Approximate values: calculated results with some random noise added.

Here the ΔEc (top layer relative to the bottom layer) for CaFI on MoS2 is given by approximate r2SCAN+rVV10 with HSE06 band edges as about 2.2 eV.
Based on approximate r2SCAN+rVV10 with HSE06 band edges, the ΔEc (top layer relative to the bottom layer) for a bilayer with WTe2 on top of MoSeS is estimated at about 0.5 eV.
With the approximate r2SCAN+rVV10 with HSE06 band edges functional, the ΔEc (top layer relative to the bottom layer) for a bilayer with PbI2 on top of PtSSe works out to -0.2 eV.
Result for MoSi2N4 on HfSe3, approximate r2SCAN+rVV10 with HSE06 band edges level, ΔEc (top layer relative to the bottom layer): 1.1 eV.
In the case of a bilayer with WSe2 on top of MoSSe, the ΔEc (top layer relative to the bottom layer) from approximate r2SCAN+rVV10 with HSE06 band edges is -0.27 eV.
For a system consisting of PbFI on BiClTe, the approximate r2SCAN+rVV10 with HSE06 band edges ΔEc (top layer relative to the bottom layer) is about 0.50 eV.
The ΔEc (top layer relative to the bottom layer) for WSSe on MoSe2, according to approximate r2SCAN+rVV10 with HSE06 band edges, is about 0.58 eV.
The predicted ΔEc (top layer relative to the bottom layer) for a bilayer with Mo0.25W0.75Te2 on top of WSeS, using approximate r2SCAN+rVV10 with HSE06 band edges, is 0.23 eV.
The ΔEc (top layer relative to the bottom layer) obtained with approximate r2SCAN+rVV10 with HSE06 band edges for BiITe on PtSe2 is -0.07 eV.
The entry for a bilayer with GaSe on top of PtSeTe records the approximate r2SCAN+rVV10 with HSE06 band edges ΔEc (top layer relative to the bottom layer) as about 0.08 eV.
The short answer is that the approximate r2SCAN+rVV10 with HSE06 band edges ΔEc (top layer relative to the bottom layer) for Ca(OH)2 on WSe2 is about 2.5 eV.
Modelling a bilayer with BiITe on top of BiI3 with approximate r2SCAN+rVV10 with HSE06 band edges, one finds that the ΔEc (top layer relative to the bottom layer) is 0.5 eV.
System: a bilayer with HfS3 on top of MoSi2N4; functional: approximate r2SCAN+rVV10 with HSE06 band edges; ΔEc (top layer relative to the bottom layer): about -0.6 eV.
Checked the approximate r2SCAN+rVV10 with HSE06 band edges ΔEc (top layer relative to the bottom layer) for PbI2 on Sb2Te3 and got about 0.60 eV.
Approximate r2SCAN+rVV10 with HSE06 band edges | a bilayer with PtSeTe on top of Mo0.25W0.75Se2 | ΔEc (top layer relative to the bottom layer) | 0.06 eV
